{"formula": "olivine-type magnesium thioaluminate", "case": "sulfur-site nitrogen (N_S), in the growth that favours it most", "xc": "ML-r²SCAN with HSE06 band edges", "remark": "further charges may be stable", "formation energy with Fermi level in mid gap [eV]": 1.48}
{"formula": "Ca2CuZn2P3", "sg": "P63/mmc", "case": "Mg on Cu's site, in the growth that favours it most", "xc": "ML-r²SCAN with HSE06 band edges", "remark": "further charges may be stable", "formation energy with Fermi level in mid gap [eV]": 1.60}
{"formula": "orthorhombic Mg₂GaSbN₄", "sg": "Pmn2₁, orthorhombic", "case": "gallium-site titanium (Ti_Ga)", "xc": "an ML model of the study of a defect (r²SCAN, against HSE06's band edges)", "remark": "further charges may be stable", "defect's formation energy in mid-gap, under the growth that favours it [eV]": 0.14}
{"formula": "monoclinic aluminium sulfide", "sg": "Cc, monoclinic", "case": "aluminum vacancy (V_Al), in the growth that favours it most", "xc": "ML-r²SCAN with HSE06 band edges", "remark": "further charges may be stable", "formation energy with Fermi level in mid gap [eV]": 1.06}
{"formula": "tetragonal lithium amide", "sg": "P4̄2₁m, tetragonal", "case": "lithium self-interstitial (Liᵢ), in the growth that favours it most", "xc": "ML-r²SCAN with HSE06 band edges", "remark": "further charges may be stable", "formation energy with Fermi level in mid gap [eV]": 0.47}
{"formula": "CuBS2", "sg": "P21/c", "case": "interstitial Ru", "xc": "an ML model of the study of a defect (r²SCAN+rVV10, against HSE06's band edges)", "remark": "further charges may be stable", "defect's formation energy in mid-gap, under the growth that favours it [eV]": 3.65}
{"formula": "trigonal hafnium disulfide", "sg": "P3̄m1, trigonal", "case": "sulfur-site nitrogen (N_S)", "xc": "an ML model of the study of a defect (r²SCAN+rVV10, against HSE06's band edges)", "remark": "further charges may be stable", "defect's formation energy in mid-gap, under the growth that favours it [eV]": 0.99}
{"formula": "tetragonal BeZnSn₂As₄", "sg": "I4̄, tetragonal", "case": "interstitial nickel (Niᵢ), in the growth that favours it most", "xc": "ML-r²SCAN with HSE06 band edges", "remark": "further charges may be stable", "formation energy with Fermi level in mid gap [eV]": 1.70}